Estimated by a model fitted to DFT

When the V(110)–orthorhombic perovskite-structured CaTiO<sub>3</sub>(001) interface is calculated with surrogate r²SCAN+rVV10 (remark: this method failed a lab check: a work of adhesion's change between two substrates), the separation work is 2.52 J/m^2.
When P63/mmc Co(0001) on I41/a BaMoO4(101) is calculated with surrogate r²SCAN+rVV10 (remark: this method failed a lab check: work of separation), the ideal work of separation (W<sub>sep</sub>) is 0.6 J/m^2.
We ran surrogate r²SCAN+rVV10 on antiperovskite Ti<sub>3</sub>InN(100) with an orthorhombic IrGe(001) overlayer and found that its ideal work of separation (W<sub>sep</sub>) is 3.71 J/m^2.
When cubic SnTe(110) with a fluorite-type PrH<sub>2</sub>(110) overlayer is calculated with surrogate r²SCAN+rVV10 (remark: this method failed a lab check: work of separation), the ideal work of separation (W<sub>sep</sub>) is 1.08 J/m^2.
We ran surrogate r²SCAN+rVV10 on orthorhombic Gd<sub>3</sub>GaO<sub>6</sub>(110) with a β-K<sub>2</sub>SO<sub>4</sub>(001) overlayer and found that its ideal work of separation (W<sub>sep</sub>) is 1.16 J/m^2.
We ran surrogate r²SCAN+rVV10 on I4/mmm TaNi2(001) on Fm-3m LiBr(100) (remark: this method failed a lab check: work of separation) and found that its ideal work of separation (W<sub>sep</sub>) is 0.58 J/m^2.
When spinel ZnCr<sub>2</sub>O<sub>4</sub>(100) with a tetragonal V<sub>3</sub>B<sub>2</sub>(100) overlayer is calculated with surrogate r²SCAN+rVV10 (remark: this method failed a lab check: work of separation), the ideal work of separation (W<sub>sep</sub>) is 4.38 J/m^2.
We ran surrogate r²SCAN+rVV10 on zinc-blende ZnTe(110) with a rhombohedral NaInSe<sub>2</sub>(10-14) overlayer and found that its ideal work of separation (W<sub>sep</sub>) is 0.4 J/m^2.